Formula & Symmetry & Functional & Result \\
\hline
Mg2HgZn2Se5 & I-4m2 & ML-DFT-r2SCAN & clamped-ion dielectric permittivity ε(∞) 6.04 \\
monoclinic O$_8$P$_2$SrZr & C2/c & ML-DFT-r2SCAN & clamped-ion dielectric permittivity ε(∞) 2.97 \\
monoclinic CuGd$_2$O$_4$ & C2/m & ML-HSE06, on the structure from r2SCAN+U & clamped-ion dielectric permittivity ε(∞) 4.33 \\
monoclinic F$_6$NbZn & P2$_1$/m & ML-DFT-HSE06 & clamped-ion dielectric permittivity ε(∞) 2.27 \\
triclinic Ba$_8$BeO$_{16}$Sn$_7$ & P1 & ML-r2SCAN+U and HSE06 & clamped-ion dielectric permittivity ε(∞) 4.72 \\
trigonal Rb$_2$Sb$_2$Se$_6$Sn & P-3 & ML-r2SCAN and r2SCAN+rVV10 & clamped-ion dielectric permittivity ε(∞) 6.94 \\
monoclinic AlF$_5$Pd & Pm & ML-DFT-HSE06 & clamped-ion dielectric permittivity ε(∞) 2.42 \\
monoclinic AsNbO$_{10}$SbTa & Cc & ML-r2SCAN+U & clamped-ion dielectric permittivity ε(∞) 4.44 \\
monoclinic Gd$_5$O$_{12}$V$_2$ & C2 & ML-DFT-HSE06 & clamped-ion dielectric permittivity ε(∞) 4.43 \\
tetragonal P$_2$S$_8$Zn$_3$ & P-4n2 & ML-r2SCAN+rVV10 and HSE06 & clamped-ion dielectric permittivity ε(∞) 5.05 \\
Cu2Ni3Se4O11F2 & R-3m & ML-DFT-HSE06 & clamped-ion dielectric permittivity ε(∞) 3.66 \\
orthorhombic HfMgO$_7$Si$_2$ & Imma & ML-DFT-r2SCAN & clamped-ion dielectric permittivity ε(∞) 3.42 \\
rhombohedral Al$_2$CdO$_4$ & R-3 & ML-DFT-r2SCAN & clamped-ion dielectric permittivity ε(∞) 2.89 \\
orthorhombic Mg$_3$O$_9$PoSi$_2$ & Immm & ML-r2SCAN+U and HSE06 & clamped-ion dielectric permittivity ε(∞) 3.31 \\
SrPbTc2O6 & I4mm & ML-r2SCANh & clamped-ion dielectric permittivity ε(∞) 7.92 \\
triclinic Ca$_4$O$_{12}$TaTiV$_2$ & P-1 & ML-HSE06, on the structure from r2SCAN+U & clamped-ion dielectric permittivity ε(∞) 5.35 \\
monoclinic CaFeNbO$_6$Sr & Cc & ML-PBE0 & clamped-ion dielectric permittivity ε(∞) 4.75 \\
monoclinic Al$_6$Ge$_3$Na$_8$O$_{25}$Si$_3$ & Cc & ML-DFT-HSE06 & clamped-ion dielectric permittivity ε(∞) 2.34 \\
orthorhombic InLiMg$_6$Te$_8$ & Imm2 & ML-DFT-r2SCAN & clamped-ion dielectric permittivity ε(∞) 5.41 \\
RbLiPbO3 & Cmcm & ML-DFT-r2SCAN & optical dielectric constant calculated with r2SCAN 3.84 \\
Ba5Ag2Sb3Se8F5 & P-3m1 & ML-r2SCAN+rVV10 and HSE06 & clamped-ion dielectric permittivity ε(∞) 7.32 \\
Rb2TiSe2O9 & P-1 & ML-DFT-r2SCAN & clamped-ion dielectric permittivity ε(∞) 2.98 \\
triclinic Lu$_2$MgNiO$_5$ & P-1 & ML-DFT-HSE06 & clamped-ion dielectric permittivity ε(∞) 3.90 \\
MgTiTeO6 & P-31c & ML-DFT-r2SCAN & optical dielectric constant calculated with r2SCAN 4.12 \\
Sc2S3 & R-3 & ML-r2SCAN and r2SCAN+rVV10 & clamped-ion dielectric permittivity ε(∞) 6.96 \\
triclinic Ca$_4$MnSn$_2$Sr$_8$Te$_{15}$ & P1 & ML-DFT-HSE06 & clamped-ion dielectric permittivity ε(∞) 6.79 \\
rhombohedral H$_6$KMg$_2$Na & R32 & ML-DFT-HSE06 & clamped-ion dielectric permittivity ε(∞) 3.25 \\
triclinic Ba$_2$(SO$_4$)$_2$·H$_2$O & P1 & ML-DFT-r2SCAN & clamped-ion dielectric permittivity ε(∞) 2.56 \\
Pa(NH3)3F5 & P21/c & ML-DFT-HSE06 & clamped-ion dielectric permittivity ε(∞) 2.41 \\
monoclinic CuO$_6$PdY$_2$ & P2$_1$/c & ML-DFT-HSE06 & clamped-ion dielectric permittivity ε(∞) 6.06 \\
rhombohedral F$_6$FeTl & R-3 & ML-r2SCAN+U and HSE06 & clamped-ion dielectric permittivity ε(∞) 2.63 \\
monoclinic S$_3$TiTl$_2$ & C2/c & ML-DFT-r2SCAN & optical dielectric constant calculated with r2SCAN 8.6 \\